Surrogate-model predictions

ML-r2SCAN+rVV10 predicts that I4/mcm Mo5Si3(110) on P213 RuSi(100) (remark: this method failed a lab check: work of separation) has a work of separation of 4.08 J/m².
ML-r2SCAN+rVV10 gives CoAl(110) on Ti-terminated Ti5Si3(0001) (remark: this method has passed no lab check, and failed one on pairs that react) a work of separation of 3.12 J/m².
ML-r2SCAN+rVV10 gives orthorhombic Bi2GeO5(110) with a Heusler Co2FeSi(100) overlayer (remark: this method failed a lab check: work of separation) a work of separation of 1.85 J/m².
ML-r2SCAN+rVV10 predicts that tetragonal Mo3B2(201) with a fcc Ag(111) overlayer has a work of separation of 2.6 J/m².
ML-r2SCAN+rVV10 gives cubic Cu3NbSe4(100) with a rhombohedral NaTmS2(10-14) overlayer a work of separation of 0.83 J/m².
ML-r2SCAN+rVV10 predicts that hexagonal Mg(0001) with a cubic ScPd3(100) overlayer has a work of separation of 3.18 J/m².
ML-r2SCAN+rVV10 predicts that hexagonal Tc(10-10) with a monoclinic Nb6C5(11-1) overlayer has a work of separation of 4.09 J/m².
ML-r2SCAN+rVV10 gives P63/mmc Zn(0001) on I4/mcm TiSb2(101) a work of separation of 1.14 J/m².